Estimates, from a fitted model

For each compound: ML-estimated Debye temperature [kelvins]; ML-estimated enthalpy of formation from the elements [eV/atom]
LaPd2Sn2 220 -0.9
ZrSe0.828Ge0.072 307 -1.4
LiSn2 209 -0.25
Hg0.85Ni0.15F2 191 -1.7
TmInGe 236 -0.61
TaMgS2 384 -1.3
SrZr2 207 0.04
NdNiPO 313 -2.1
Rh1.08Si0.15Ge0.85 338 -0.59
SrGe3Ni (space group I4mm) 321 -0.47
Tl5I2Br3 116 -0.79
Y2Zr2S7 337 -2.1
YNi4Mg 378 -0.38
Sr2Cr2O5 436 -2.7
Gd4Mn3Ge2O7 348 -2.6
SiPtNi3 330 -0.43
tetragonal LuPtAs2 (space group P4/nmm, no. 129) 231 -0.9
Ru0.82Ir0.18Se2 361 -0.54
Ti3GaCN 655 -1.2
La2MnP 221 -0.9
Mg5Ge3 442 -0.32
Si1.08Ge0.94Ni0.06 438 -0.02
BaFe2Te2O 198 -1.2
CaRu4P12 (space group Im-3) 581 -0.63
DyCu4Ga 332 -0.33
K3Mg2SbO6 475 -2.3
BaNiSe2 237 -1.3
LaEuTaS3 258 -1.9
cubic NbO3 (space group Pm-3m, no. 221) 498 -2.5
Ni0.85V1.96Sb0.04Se4 271 -0.75
Sn0.05Si0.95B2F5 219 -2.5
Sm7Ir3 179 -0.62